A fitted model's guesses for possibly hypothetical materials.

We ran ML-HSE06 + spin-orbit coupling on the MgS/MgSe$_{0.375}$S$_{0.625}$ heterojunction, strained to GaAs (001) (remark: this method failed a lab check) and found that its barrier height for holes going from MgS to MgS$_{0.625}$Se$_{0.375}$ is -0.58 eV.
We ran ML-HSE06 + spin-orbit coupling on the GaP/Al$_{0.75}$In$_{0.25}$P heterojunction, strained to GaAs (110) (remark: this method failed a lab check) and found that its barrier height for holes going from GaP to In$_{0.25}$Al$_{0.75}$P is 0.49 eV.
We ran ML-HSE06 + spin-orbit coupling on In0.8125Ga0.1875As0.375P0.625/In0.875Ga0.125As0.6875P0.3125 on InP(001) (remark: this method failed a lab check) and found that its barrier height for holes going from In$_{0.8125}$Ga$_{0.1875}$As$_{0.375}$P$_{0.625}$ to In$_{0.875}$Ga$_{0.125}$As$_{0.6875}$P$_{0.3125}$ is -0.19 eV.
We ran ML-HSE06 + spin-orbit coupling on the Al$_{0.75}$Ga$_{0.25}$As$_{0.3125}$P$_{0.6875}$/MgSe$_{0.125}$S$_{0.875}$ heterojunction, strained to InP (001) (remark: this method failed a lab check) and found that its barrier height for holes going from Al$_{0.75}$Ga$_{0.25}$As$_{0.3125}$P$_{0.6875}$ to MgS$_{0.875}$Se$_{0.125}$ is 1.83 eV.
We ran ML-HSE06 + spin-orbit coupling on the Hg$_{0.0625}$Zn$_{0.9375}$Se$_{0.1875}$Te$_{0.8125}$/GaSb$_{0.625}$As$_{0.375}$ heterojunction, strained to InAs (110) (remark: this method failed a lab check) and found that its barrier height for holes going from Hg$_{0.0625}$Zn$_{0.9375}$Se$_{0.1875}$Te$_{0.8125}$ to GaAs$_{0.375}$Sb$_{0.625}$ is -0.69 eV.
We ran ML-HSE06 + spin-orbit coupling on the ZnSe/GaSb$_{0.1875}$P$_{0.8125}$ heterojunction, strained to Zn$_{0.5}$Mg$_{0.5}$Se (001) (remark: this method failed a lab check) and found that its barrier height for holes going from ZnSe to GaP$_{0.8125}$Sb$_{0.1875}$ is -0.90 eV.
When the In$_{0.8125}$Ga$_{0.1875}$As$_{0.625}$Sb$_{0.375}$/Ga$_{0.125}$Al$_{0.875}$Sb heterojunction, strained to In$_{0.125}$Ga$_{0.875}$Sb (001) is calculated with ML-HSE06 + spin-orbit coupling (remark: this method failed a lab check), the barrier height for holes going from In$_{0.8125}$Ga$_{0.1875}$As$_{0.625}$Sb$_{0.375}$ to Al$_{0.875}$Ga$_{0.125}$Sb is 0.11 eV.
We ran ML-HSE06 + spin-orbit coupling on the Ga$_{0.1875}$Al$_{0.8125}$Sb/InSb$_{0.3125}$P$_{0.6875}$ heterojunction, strained to InP (001) (remark: this method failed a lab check) and found that its barrier height for holes going from Al$_{0.8125}$Ga$_{0.1875}$Sb to InP$_{0.6875}$Sb$_{0.3125}$ is 0.23 eV.
When the Ge$_{0.09375}$Si$_{0.90625}$/Ge$_{0.78125}$Si$_{0.21875}$ heterojunction, strained to Si (001) is calculated with ML-HSE06 + spin-orbit coupling (remark: this method failed a lab check), the barrier height for holes going from Si$_{0.90625}$Ge$_{0.09375}$ to Si$_{0.21875}$Ge$_{0.78125}$ is -0.72 eV.
We ran ML-HSE06 + spin-orbit coupling on the AlSb$_{0.75}$P$_{0.25}$/In$_{0.875}$Ga$_{0.125}$As$_{0.625}$P$_{0.375}$ heterojunction, strained to GaSb (001) (remark: this method failed a lab check) and found that its barrier height for holes going from AlP$_{0.25}$Sb$_{0.75}$ to In$_{0.875}$Ga$_{0.125}$As$_{0.625}$P$_{0.375}$ is 0.14 eV.
When the Zn$_{0.625}$Cd$_{0.375}$S$_{0.625}$Se$_{0.375}$/MgSe$_{0.125}$S$_{0.875}$ heterojunction, strained to In$_{0.125}$Al$_{0.875}$As (110) is calculated with ML-HSE06 + spin-orbit coupling (remark: this method failed a lab check), the barrier height for holes going from Zn$_{0.625}$Cd$_{0.375}$S$_{0.625}$Se$_{0.375}$ to MgS$_{0.875}$Se$_{0.125}$ is 1.04 eV.
When the ZnS$_{0.0625}$Se$_{0.8125}$Te$_{0.125}$/Cd$_{0.125}$Mg$_{0.875}$S$_{0.4375}$Se$_{0.5625}$ heterojunction, strained to GaAs (001) is calculated with ML-HSE06 + spin-orbit coupling (remark: this method failed a lab check), the barrier height for holes going from ZnS$_{0.0625}$Se$_{0.8125}$Te$_{0.125}$ to Cd$_{0.125}$Mg$_{0.875}$S$_{0.4375}$Se$_{0.5625}$ is 1.12 eV.
We ran ML-HSE06 + spin-orbit coupling on the Mg$_{0.25}$Zn$_{0.75}$Se/Ga$_{0.1875}$In$_{0.8125}$P heterojunction, strained to GaAs (001) (remark: this method failed a lab check) and found that its barrier height for holes going from Zn$_{0.75}$Mg$_{0.25}$Se to In$_{0.8125}$Ga$_{0.1875}$P is -0.69 eV.
We ran ML-HSE06 + spin-orbit coupling on In0.3125Ga0.6875As/In0.125Al0.1875Ga0.6875As on InAs(001) (remark: this method failed a lab check) and found that its barrier height for holes going from In$_{0.3125}$Ga$_{0.6875}$As to In$_{0.125}$Al$_{0.1875}$Ga$_{0.6875}$As is 0.04 eV.
We ran ML-HSE06 + spin-orbit coupling on the Ga$_{0.1875}$In$_{0.8125}$As/AlSb$_{0.5}$As$_{0.5}$ heterojunction, strained to InP (001) (remark: this method failed a lab check) and found that its barrier height for holes going from In$_{0.8125}$Ga$_{0.1875}$As to AlAs$_{0.5}$Sb$_{0.5}$ is 0.12 eV.
We ran ML-HSE06 + spin-orbit coupling on the GaSb/In$_{0.125}$Ga$_{0.875}$As$_{0.9375}$P$_{0.0625}$ heterojunction, strained to AlP$_{0.375}$Sb$_{0.625}$ (110) (remark: this method failed a lab check) and found that its barrier height for holes going from GaSb to In$_{0.125}$Ga$_{0.875}$As$_{0.9375}$P$_{0.0625}$ is 0.75 eV.
We ran ML-HSE06 + spin-orbit coupling on the GaSb/In$_{0.375}$Al$_{0.625}$As$_{0.5}$Sb$_{0.5}$ heterojunction, strained to In$_{0.3125}$Al$_{0.6875}$P (001) (remark: this method failed a lab check) and found that its barrier height for holes going from GaSb to In$_{0.375}$Al$_{0.625}$As$_{0.5}$Sb$_{0.5}$ is 0.67 eV.
When the Ga$_{0.8125}$In$_{0.1875}$N/ZnO heterojunction, strained to GaN (10−10) is calculated with ML-HSE06 + spin-orbit coupling (remark: this method failed a lab check), the barrier height for holes going from In$_{0.1875}$Ga$_{0.8125}$N to ZnO is 0.11 eV.
We ran ML-HSE06 + spin-orbit coupling on the Mg$_{0.3125}$Hg$_{0.6875}$Se/InP$_{0.0625}$As$_{0.9375}$ heterojunction, strained to GaAs (001) (remark: this method failed a lab check) and found that its barrier height for holes going from Hg$_{0.6875}$Mg$_{0.3125}$Se to InAs$_{0.9375}$P$_{0.0625}$ is -0.57 eV.
When the GaSb$_{0.875}$As$_{0.125}$/In$_{0.25}$Al$_{0.75}$As$_{0.125}$Sb$_{0.875}$ heterojunction, strained to GaSb (001) is calculated with ML-HSE06 + spin-orbit coupling (remark: this method failed a lab check), the barrier height for holes going from GaAs$_{0.125}$Sb$_{0.875}$ to In$_{0.25}$Al$_{0.75}$As$_{0.125}$Sb$_{0.875}$ is 0.31 eV.
We ran ML-HSE06 + spin-orbit coupling on the GaP$_{0.125}$As$_{0.875}$/GaP$_{0.6875}$As$_{0.3125}$ heterojunction, strained to GaP (110) (remark: this method failed a lab check) and found that its barrier height for holes going from GaAs$_{0.875}$P$_{0.125}$ to GaAs$_{0.3125}$P$_{0.6875}$ is 0.43 eV.
We ran ML-HSE06 + spin-orbit coupling on GaAs0.125P0.875/ZnS on InP(110) (remark: this method failed a lab check) and found that its barrier height for holes going from GaAs$_{0.125}$P$_{0.875}$ to ZnS is 0.92 eV.
We ran ML-HSE06 + spin-orbit coupling on the Al$_{0.3125}$In$_{0.6875}$P/In$_{0.6875}$Al$_{0.3125}$As$_{0.125}$P$_{0.875}$ heterojunction, strained to GaAs (001) (remark: this method failed a lab check) and found that its barrier height for holes going from In$_{0.6875}$Al$_{0.3125}$P to In$_{0.6875}$Al$_{0.3125}$As$_{0.125}$P$_{0.875}$ is -0.09 eV.
When the GaSb$_{0.5}$As$_{0.5}$/ZnTe heterojunction, strained to InP (001) is calculated with ML-HSE06 + spin-orbit coupling (remark: this method failed a lab check), the barrier height for holes going from GaAs$_{0.5}$Sb$_{0.5}$ to ZnTe is 0.34 eV.